Estimates for ideal, clean interfaces

With ML-estimated r2SCAN+rVV10, we obtain for a CaS(100) [Fm-3m]/BaTe(100) [Fm-3m] stack a work of interfacial separation of 0.39 J/m².
With ML-estimated r2SCAN+rVV10, we obtain for I41md NbAs(001) on Pm-3m CsBr(110) (remark: this method failed a lab check: work of separation) a work of interfacial separation of 0.8 J/m².
With ML-estimated r2SCAN+rVV10, we obtain for the Os(0001)/LiF(001) interface (remark: this method failed a lab check: a work of adhesion's change between two substrates) a work of separation (WoS) of 0.51 J/m².
With ML-estimated r2SCAN+rVV10, we obtain for a Fe3O4(100) [Fd-3m]/WC(10-10) [P-6m2] stack a work of interfacial separation of 3.15 J/m².
Calculations on a PtAl(110) [P2_13]/W(110) [Im-3m] stack with ML-estimated r2SCAN+rVV10 yield a work of interfacial separation of 4.05 J/m².
With ML-estimated r2SCAN+rVV10, we obtain for Pnma Ru4Si3(010) on P63/mmc Ti2AlN(0001) a work of interfacial separation of 5.34 J/m².
With ML-estimated r2SCAN+rVV10, we obtain for the Pt(001)/Mo2N(001) interface (remark: this method has passed no lab check, and failed one on pairs that react) a work of separation (WoS) of 4.2 J/m².
Calculations on P4/mbm V3B2(100) on Pnnm RuP2(101) with ML-estimated r2SCAN+rVV10 (remark: this method failed a lab check: work of separation) yield a work of interfacial separation of 4.64 J/m².
With ML-estimated r2SCAN+rVV10, we obtain for an YZn(100) [Pm-3m]/Mo3Ge(100) [Pm-3n] stack a work of interfacial separation of 3.84 J/m².
Calculations on P4/mmm PdHg(101) on I4/mmm Ba2PbO4(112) with ML-estimated r2SCAN+rVV10 (remark: this method failed a lab check: work of separation) yield a work of interfacial separation of 0.85 J/m².
Calculations on a CoSn2(101) [I4/mcm]/CaGeN2(110) [I-42d] stack with ML-estimated r2SCAN+rVV10 (remark: this method failed a lab check: work of separation) yield a work of interfacial separation of 1.12 J/m².
Calculations on a TaO2(110) [P4_2/mnm]/BaSiO3(001) [P2_12_12_1] stack with ML-estimated r2SCAN+rVV10 (remark: this method failed a lab check: work of separation) yield a work of interfacial separation of 0.95 J/m².